Machine-learning estimates, not calculations

Crystal & Symmetry & Case & Functional & Remark & Result \\
\hline
monoclinic IGZO (InGaZnO₄) & P2/m & Ga-on-Zn antisite defect paired with a Zr-on-Ga substitution (Ga_{Zn}–Zr_{Ga}), atomically ordered alloy & surrogate hybrid DFT (HSE06) & - & association energy for neutral defects (positive means attraction) -0.28 eV \\
polar orthorhombic hafnium oxide & Pca2₁ & Na-on-Hf substitution paired with H at an interstitial site (Na_{Hf}–Hᵢ) & ML-estimated hybrid DFT (HSE06) & - & association energy for Na_{Hf}[0] + Hᵢ[1+] -> (Na_{Hf}–Hᵢ)[1+] (positive means attraction) 0.58 eV \\
wurtzite beryllium oxide & - & F-on-O substitution paired with Na at an interstitial site (F_{O}–Naᵢ) & surrogate hybrid DFT (HSE06) & - & association energy for neutral defects (positive means attraction) 3.22 eV \\
alpha-SnO & P4/nmm & F on O's site next to Ta on Sn's site & ML-hybrid DFT (HSE06) & - & association energy for neutral defects (positive means attraction) -0.3 eV \\
bixbyite indium oxide & Ia3̄ & As-on-In substitution paired with a N-on-O substitution (As_{In}–N_{O}) & ML-estimated hybrid DFT (HSE06) & shallow levels aren't counted & E(4+/3+) - E_VBM 0.87 eV \\
C & Fd-3m & Ga migration by the vacancy mechanism, diamond-cubic, on C's site, paired with a vacancy of C, charge +1 & estimated DFT (r2SCAN) & - & migration barrier 9.38 eV \\
cubic scandium oxide & - & C-on-O substitution paired with F at an interstitial site (C_{O}–Fᵢ) & ML-hybrid DFT (HSE06) & - & association energy for C_{O}[2+] + Fᵢ[1-] -> (C_{O}–Fᵢ)[1+] (positive means attraction) 2.2 eV \\
CdTe & F-43m & C migration by the interstitial mechanism, zinc-blende, charge 0 & estimated DFT (r2SCAN) & - & migration barrier 0.66 eV \\
ZrSiO4 & I41/amd & Ba on Zr's site next to Be on Si's site & ML-predicted hybrid DFT (HSE06) & - & association energy for Ba_{Zr}[2-] + Be_{Si}[2-] -> (Ba_{Zr}–Be_{Si})[4-] (positive means attraction) -1.2 eV \\
bixbyite yttrium oxide & - & diffusion of the Ba_{Y}-V_{Y} complex, q = -4 & surrogate hybrid DFT (HSE06) & - & migration barrier 2.66 eV \\
A-type lanthanum oxide & - & Ca-on-La substitution paired with a Sb-on-La substitution (Ca_{La}–Sb_{La}) & surrogate hybrid DFT (HSE06) & - & association energy for Ca_{La}[1-] + Sb_{La}[0] -> (Ca_{La}–Sb_{La})[1-] (positive means attraction) 0.18 eV \\
4H-silicon carbide & - & Al-on-Si substitution paired with a Sc-on-C substitution (Al_{Si}–Sc_{C}) & estimated hybrid DFT (HSE06) & - & association energy for Al_{Si}[1-] + Sc_{C}[1-] -> (Al_{Si}–Sc_{C})[2-] (positive means attraction) -0.77 eV \\
monoclinic ZrO2 & P21/c & Fe on Zr's site next to Ta on Zr's site & ML-estimated hybrid DFT (HSE06) & shallow levels aren't counted & E_CBM - E(2+/1+) 4.5 eV \\
ZnS & F-43m & Ge migration by the interstitial mechanism, zinc-blende, charge 0 & surrogate DFT (r2SCAN) & - & migration barrier 0.71 eV \\
zinc selenide (ZnSe) & - & Sb diffusing interstitially, q = +1 & ML-DFT (r2SCAN) & - & migration barrier 0.62 eV \\
anatase TiO2 & I41/amd & interstitial F next to interstitial Mn & ML-predicted hybrid DFT (HSE06) & - & association energy for Fᵢ[1-] + Mnᵢ[2+] -> (Fᵢ–Mnᵢ)[1+] (positive means attraction) 0.42 eV \\
2H-molybdenum disulfide & P6₃/mmc & Fe-on-Mo substitution paired with a Si-on-Mo substitution (Fe_{Mo}–Si_{Mo}) & ML-hybrid DFT (HSE06) & - & association energy for Fe_{Mo}[0] + Si_{Mo}[2-] -> (Fe_{Mo}–Si_{Mo})[2-] (positive means attraction) -0.12 eV \\
sapphire (alumina) & - & La-on-Al substitution paired with Ni at an interstitial site (La_{Al}–Niᵢ) & ML-hybrid DFT (HSE06) & - & association energy for La_{Al}[0] + Niᵢ[1-] -> (La_{Al}–Niᵢ)[1-] (positive means attraction) 0.62 eV \\
aluminum (Al) & - & O diffusing interstitially & estimated DFT (r2SCAN) & - & migration barrier 0.94 eV \\
monoclinic HZO (HfZrO₄) & Pc & La-on-Zr substitution paired with a Na-on-Hf substitution (La_{Zr}–Na_{Hf}), atomically ordered alloy & surrogate hybrid DFT (HSE06) & - & association energy for La_{Zr}[1+] + Na_{Hf}[1+] -> (La_{Zr}–Na_{Hf})[2+] (positive means attraction) 0.82 eV \\
gallium nitride (GaN) & - & Te-on-N substitution paired with a N monovacancy (Te_{N}–V_{N}) & ML-predicted hybrid DFT (HSE06) & shallow levels aren't counted & E(2+/1+) - E_VBM 2.33 eV \\
titanium nitride (TiN) & - & diffusion of the Ru_{N}-V_{N} complex & surrogate DFT (r2SCAN) & - & migration barrier 3.76 eV \\
quartz (silica) & P3₂21 & As-on-Si substitution paired with a Zn-on-Si substitution (As_{Si}–Zn_{Si}) & ML-predicted hybrid DFT (HSE06) & - & association energy for As_{Si}[1-] + Zn_{Si}[2-] -> (As_{Si}–Zn_{Si})[3-] (positive means attraction) -1.37 eV \\
aluminum nitride (AlN) & - & Hf-on-Al substitution paired with a Mo-on-Al substitution (Hf_{Al}–Mo_{Al}) & ML-hybrid DFT (HSE06) & shallow levels aren't counted & E(0/1-) - E_VBM 4.77 eV \\
monoclinic gallium oxide & - & C-on-Ga substitution paired with a Hf-on-Ga substitution (C_{Ga}–Hf_{Ga}) & surrogate hybrid DFT (HSE06) & - & association energy for C_{Ga}[1+] + Hf_{Ga}[1+] -> (C_{Ga}–Hf_{Ga})[2+] (positive means attraction) 0.06 eV \\
orthorhombic disilicon dinitride oxide (Si₂N₂O) & Cmc2₁ & Zr-on-Si substitution paired with a Zr-on-Si substitution (Zr_{Si}–Zr_{Si}) & ML-predicted hybrid DFT (HSE06) & shallow levels aren't counted & E(1+/0) - E_VBM 0.18 eV \\
β-Si3N4 & P63/m & B on Si's site next to interstitial vanadium (V, which isn't a vacancy) & ML-predicted hybrid DFT (HSE06) & - & association energy for B_{Si}[1-] + vanadiumᵢ[1+] -> (B_{Si}–vanadiumᵢ)[0] (positive means attraction) 1.48 eV \\
tetragonal strontium titanate & I4/mcm & B-on-Ti substitution paired with a Ca-on-Sr substitution (B_{Ti}–Ca_{Sr}) & estimated hybrid DFT (HSE06) & - & association energy for B_{Ti}[1-] + Ca_{Sr}[0] -> (B_{Ti}–Ca_{Sr})[1-] (positive means attraction) -0.09 eV \\
α-quartz germanium dioxide & - & F at an interstitial site paired with K at an interstitial site (Fᵢ–Kᵢ) & ML-predicted hybrid DFT (HSE06) & - & association energy for Fᵢ[1-] + Kᵢ[1+] -> (Fᵢ–Kᵢ)[0] (positive means attraction) 1.38 eV \\
cubic boron arsenide & - & Al-on-B substitution paired with a Re-on-B substitution (Al_{B}–Re_{B}) & ML-hybrid DFT (HSE06) & - & association energy for E_F at midgap (positive means attraction) 0.13 eV \\
indium phosphide (InP) & - & S-on-P substitution paired with K at an interstitial site (S_{P}–Kᵢ) & ML-predicted hybrid DFT (HSE06) & - & association energy for S_{P}[1+] + Kᵢ[1+] -> (S_{P}–Kᵢ)[2+] (positive means attraction) -0.39 eV \\
wurtzite ZnO & P63mc & As on Zn's site next to a vacancy of O & ML-estimated hybrid DFT (HSE06) & shallow levels aren't counted & E(3+/2+) - E_VBM 1.21 eV \\